Machine-learning estimates, not calculations

compound & symmetry & case & theory & migration barrier [eV] \\
\hline
3C-SiC & F-43m & diffusion of silicon-site nitrogen via silicon vacancies, q = +3 & ML-DFT-HSE06 & 7.24 \\
monoclinic ZrO$_2$ & P2$_1$/c & $\mathrm{W_{i}}$ diffusion, q = +3 & surrogate DFT-HSE06 & 2.74 \\